Estimates, from a fitted model

Columns: ML-estimated formation enthalpy [eV/atom]; ML-estimated polycrystalline shear modulus [GPa]; ML-estimated Debye temperature [K]
Mn2WN2O4F12: -1.9 10 220
LaPdOF5: -2.7 29 300
Yb2CdHg4Te8: -0.64 14 130
Cu2P: -0.13 44 330
PbBr4: -0.56 4.9 100
orthorhombic Ga2SiO5 (space group #58): -2.6 75 610
orthorhombic Fe13Si4 (space group #55): -0.20 80 490
ZnNi7: -0.09 77 430